Rough figures, taken from calculations and perturbed at random.

Within the approximate hybrid DFT (HSE06) approximation, the partitioning energy (bulk In₀.₅Ga₀.₅P minus bulk GaAs) for Ge incorporated on Ga or In sites at the In₀.₅Ga₀.₅P/GaAs(001) heterojunction interface (sheet concentration of 1.56×10¹⁴ atoms/cm²) takes the value about -0.06 eV.
Modelling Sn incorporated on Ge or Si sites at the boundary between the Ge layer and the underlying Si(001) (sheet concentration of 1.69×10¹⁴ atoms/cm²) with approximate DFT (r2SCAN), one finds that the transfer energy from bulk Si to bulk Ge is about 0.0 eV.
The partition energy ΔE_part (Si₀.₇₅Ge₀.₂₅ − Si) for the Si₀.₇₅Ge₀.₂₅/Si(001) heterojunction with Se on an interfacial Ge or Si site (sheet concentration of 1.69×10¹⁴ atoms/cm²) (remark: the alloy is an ordered stand-in), according to approximate DFT (r2SCAN), is -0.1 eV.
Method: approximate DFT (r2SCAN); property: transfer energy from bulk Si to bulk Ge; structure: Sn incorporated on Ge or Si sites at the boundary between the Ge layer and the underlying Si(001) (sheet concentration of 1.69×10¹⁴ atoms/cm²); value: about 0.0 eV.
Result for the Si₀.₇₅Ge₀.₂₅/Si(001) heterojunction with S on an interfacial Ge or Si site (sheet concentration of 1.69×10¹⁴ atoms/cm²) (remark: the alloy is an ordered stand-in), approximate DFT (r2SCAN) level, partition energy ΔE_part (Si₀.₇₅Ge₀.₂₅ − Si): about -0.01 eV.
Modelling Fe in place of Ga or In at the interface of In0.5Ga0.5As on InP(001) (1.43×10¹⁴ per cm²) with approximate DFT (r2SCAN), one finds that the partitioning energy (bulk In₀.₅Ga₀.₅As minus bulk InP) is 0.06 eV.
Using approximate DFT (r2SCAN), we find that the partition energy ΔE_part (Si₀.₇₅Ge₀.₂₅ − Si) for an interstitial hydrogen impurity at the film-substrate interface of Si₀.₇₅Ge₀.₂₅ on Si(110) (sheet concentration of 1.19×10¹⁴ atoms/cm²) (remark: the alloy is an ordered stand-in) is about -0.05 eV.
With the approximate hybrid DFT (HSE06) functional, the partitioning energy (bulk In₀.₅Al₀.₅P minus bulk In₀.₅Ga₀.₅P) for the In₀.₅Al₀.₅P/In₀.₅Ga₀.₅P(001) heterostructure with an interfacial P atom replaced by S (sheet concentration of 1.55×10¹⁴ atoms/cm²) works out to about 0.1 eV.
The approximate hybrid DFT (HSE06) value of the partitioning energy (bulk InAs minus bulk GaSb) for an interstitial copper atom at the interface of InAs grown on (001)-oriented GaSb (sheet concentration of 1.33×10¹⁴ atoms/cm²) is -0.12 eV.
Based on approximate DFT (r2SCAN), the transfer energy from bulk Si to bulk Ge for Se in place of Ge or Si at the interface of Ge on Si(110) (1.59×10¹⁴ per cm²) is estimated at about -0.28 eV.
